Estimated by a model fitted to DFT

{"compound": "P-4m2 InGaP2(100) [zincblende (110)] on I-42d CuInS2(101)", "method": "ML-predicted r²SCAN+rVV10", "ideal work of separation [J/m²]": 0.8}
{"compound": "Pnma SrGd2O4(100) on F-43m BAs(111)B", "method": "ML-predicted r²SCAN+rVV10", "ideal work of separation [J/m²]": 1.4}
{"compound": "tetragonal ZrAl3(001) grown on cubic Laves phase HfMo2(100)", "method": "ML-predicted r²SCAN+rVV10", "ideal work of separation [J/m²]": 3.9}
{"compound": "orthorhombic ZnGeN2(100) grown on SiC(111)A (F-43m)", "method": "ML-predicted r²SCAN+rVV10", "ideal work of separation [J/m²]": 3.5}